compound; symmetry; method; refractive index at 589 nm
La2OS2; C2/m; ML-r2SCAN shifted to the HSE06 gap; 2.40
NiTi4O9; C2; ML-r2SCAN shifted to the HSE06 gap; 2.37
BaCa3Zr4Te4S8; P-1; ML-r2SCAN+rVV10 shifted to the HSE06 gap; 3.53
CaTc(BO3)2; R-3; ML-r2SCAN shifted to the HSE06 gap; 1.96
Na2PuScIn2S2O12; P-1, triclinic; ML-r2SCAN shifted to the HSE06 gap; 1.84
B13H12O2; P-1, triclinic; ML-r2SCAN+rVV10 shifted to the HSE06 gap; 1.76
LiCdZrF7; Cmcm, orthorhombic; ML-r2SCAN shifted to the HSE06 gap; 1.52
BaY2Te4; I422, tetragonal; ML-r2SCAN+rVV10 shifted to the HSE06 gap; 3.27
LaMgCuTe3; P21/m; ML-r2SCAN shifted to the HSE06 gap with spin–orbit coupling; 3.69
Tl2Eu3Br8; C2/m, monoclinic; ML-r2SCAN shifted to the HSE06 gap with spin–orbit coupling; 1.89
GaAlCl6; P2_1/c, monoclinic; ML-r2SCAN+rVV10 shifted to the HSE06 gap; 1.71
LiNbO3 (lithium niobate); Pnma, orthorhombic; ML-r2SCAN shifted to the HSE06 gap; 2.34
Fr11LiLaAt6H6Cl3; P-1; ML-r2SCAN+rVV10 shifted to the HSE06 gap; 1.89
KMgGaF6; Imma, orthorhombic; ML-r2SCAN shifted to the HSE06 gap; 1.38
Cs5NaI6; C2/m, monoclinic; ML-r2SCAN shifted to the HSE06 gap with spin–orbit coupling; 1.76
(SrH4)2KVF6; C2/m, monoclinic; ML-r2SCAN+U shifted to the HSE06 gap; 1.51
Cs2LiCI6; P-3m1, trigonal; ML-r2SCAN+U+rVV10 shifted to the HSE06 gap; 2.26
Cs3YI4Cl2; C2, monoclinic; ML-r2SCAN+rVV10 shifted to the HSE06 gap; 1.81
BaGe3Se4; Pm, monoclinic; ML-r2SCAN+rVV10 shifted to the HSE06 gap; 3.98
Ni5Al6O14; C2/m, monoclinic; ML-r2SCAN shifted to the HSE06 gap; 1.87
K(NH3)2Br; C2/c; ML-r2SCAN+rVV10 shifted to the HSE06 gap; 1.60
KCs3Cl6; P2_1/c, monoclinic; ML-r2SCAN+rVV10 shifted to the HSE06 gap; 1.67
RaGd2F8; C2/m, monoclinic; ML-r2SCAN shifted to the HSE06 gap; 1.55
VN3Sb2Br2; P-1, triclinic; ML-r2SCAN+rVV10 shifted to the HSE06 gap; 3.02
CsTl2TaTe4; Imm2, orthorhombic; ML-r2SCAN shifted to the HSE06 gap; 3.22
MnVO4; Pmn2_1, orthorhombic; ML-r2SCAN+U shifted to the HSE06 gap; 3.16
Ca5Ge2O8(SO4); Pnma, orthorhombic; ML-r2SCAN shifted to the HSE06 gap; 1.71
Ba3Tb2Cd3H18; I41/amd; ML-r2SCAN shifted to the HSE06 gap; 2.25
RbNa2Nd4TlTe8; Pc, monoclinic; ML-r2SCAN+rVV10 shifted to the HSE06 gap; 3.18
K2Hf(PO4)2; P-3, trigonal; ML-r2SCAN shifted to the HSE06 gap; 1.60
Ir3SeIBr6; P3m1, trigonal; ML-r2SCAN+rVV10 shifted to the HSE06 gap; 2.90
Rb2SrCoAs3F15; C2/m; ML-r2SCAN+U shifted to the HSE06 gap; 1.53